Crystal; Symmetry; Theory; ε(0)
La₂Nb₂Tl₆SnP₂O₁₀; P-4m2; ML-r²SCANh; 24.4
C13H12N2O4S2; P-1; ML-r²SCAN and r²SCAN+rVV10; 4.21
Hf₃SiPb₄O₁₂; R3m; ML-HSE06 hybrid DFT; 63.2
Mn₃Zn₂O₈; P2₁/m; ML-r²SCAN+U and HSE06; 14.8
CuCoAlO4; Imma; ML-r²SCAN+U and HSE06; 9.5
Ca₂Ge₇O₁₆; P2/m; ML-r2SCAN meta-GGA; 11.4
Mg3CdO4; I4/mmm; ML-r²SCANh; 14.7
AsMo₂O₈; Cm; ML-r²SCAN+U and HSE06; 10.9
Sr₁₅As₆Se₄S₅; P2₁; ML-r²SCAN and r²SCAN+rVV10; 12.9
Rb₃CoCl₅; I4/mcm; ML-r²SCAN+U+rVV10 and HSE06; 5.65
Ag3AsS3; Pm-3; ML-r2SCAN meta-GGA; 11.2
RbEuO₂; R-3m; ML-PBEsol+U; 16.5